Estimates for ideal, clean interfaces

When Pnma IrGe(001) deposited on Pm-3m thallium bromide (110) is calculated with ML-predicted r2SCAN+rVV10 (remark: this method failed a lab check: work of separation), the ideal work of separation is 0.7 J/m^2.

We ran ML-predicted r2SCAN+rVV10 on P4/mmm NbIr(100) deposited on Pnma SrNbO3(010) and found that its ideal work of separation is 3.5 J/m^2.

We ran ML-predicted r2SCAN+rVV10 on RuAl(110) on TiB(101) (FeB structure) (remark: this method has passed no lab check, and failed one on pairs that react) and found that its ideal work of separation is 4 J/m^2.

We ran ML-predicted r2SCAN+rVV10 on P6_3/mmc thallium(0001) deposited on Pnma dicobalt silicide (100) and found that its ideal work of separation is 2.2 J/m^2.

When Fm-3m Pd(110) on P213 CoSi(100) is calculated with ML-predicted r2SCAN+rVV10, the ideal work of separation is 3.9 J/m^2.

We ran ML-predicted r2SCAN+rVV10 on P6_3/mmc dihafnium sulfide (10-10) deposited on P6_3mc lead iodide (0001) [4H polytype] (remark: this method failed a lab check: work of separation) and found that its ideal work of separation is 0.8 J/m^2.

We ran ML-predicted r2SCAN+rVV10 on Fm-3m cobalt(110) deposited on F-43m aluminum phosphide (111)B (remark: this method failed a lab check: work of separation) and found that its ideal work of separation is 3.3 J/m^2.

We ran ML-predicted r2SCAN+rVV10 on P4/nmm zirconium silicon selenide (001) deposited on Pm-3m LaPb3(110) and found that its ideal work of separation is 0.8 J/m^2.

When R-3m LiRhO2(0001) on Pbcn CaNb2O6(010) is calculated with ML-predicted r2SCAN+rVV10, the ideal work of separation is 0.9 J/m^2.

We ran ML-predicted r2SCAN+rVV10 on Pnma titanium monosilicide (110) deposited on Pnma dicalcium stannide (100) (remark: this method failed a lab check: work of separation) and found that its ideal work of separation is 1.5 J/m^2.

When Im-3m W(111) on P6/mmm ThIr5(10-10) is calculated with ML-predicted r2SCAN+rVV10, the ideal work of separation is 5.3 J/m^2.

We ran ML-predicted r2SCAN+rVV10 on Fd-3m YRh2(110) on Pmmn Cu3Al(100) and found that its ideal work of separation is 3.2 J/m^2.

When Cmce LaOS(111) deposited on Pnma TlAgTe(100) is calculated with ML-predicted r2SCAN+rVV10, the ideal work of separation is 0.6 J/m^2.

We ran ML-predicted r2SCAN+rVV10 on I4/mmm molybdenum disilicide (110) deposited on Pm-3m TiRe(110) and found that its ideal work of separation is 5.2 J/m^2.

We ran ML-predicted r2SCAN+rVV10 on I4/mcm dihafnium silicide (101) deposited on Fm-3m rhodium(110) and found that its ideal work of separation is 5.3 J/m^2.

We ran ML-predicted r2SCAN+rVV10 on Fm-3m silver(100) deposited on P-6m2 zirconium monotelluride (10-11) and found that its ideal work of separation is 1.8 J/m^2.